Estimates, from a fitted model

Columns: ML-estimated compression modulus [GPa]; ML-estimated highest optical phonon frequency [cm-1]; ML-estimated melting temperature [K]; ML-estimated formation enthalpy [eV/atom]
Ti4CrP2: 162 458 2000 -1.0
Ba2Lu4V3Cr3O20: 109 889 2000 -3.0
MgNaNbO4: 107 813 1600 -2.8
cubic BaC (Fm-3m): 25.7 1005 1300 -0.15
Ga7Co3: 128 296 1000 -0.26
Nb0.7Zr0.3RuSb: 151 249 1900 -0.56
GdPd3Ge0.0875B0.2625: 145 334 1600 -0.8
Nd3Hf2SN5: 138 683 2400 -1.9
AlSiMo: 175 449 2000 -0.44
CCa2GeO6: 100 1402 1500 -2.6
In0.973Al0.06Te0.94: 28.3 202 910 -0.39
Ba4Cu3Ni8Sb24P4: 71 280 1100 -0.36
CoGe(OH)6: 70 3085 750 -1.3
Ag3Fe3O8PtZn: 152 648 1300 -1.1
Ru2CuP2S10: 46.1 615 1100 -0.44
Gd6Nb2RuPbO17: 142 804 1900 -3.1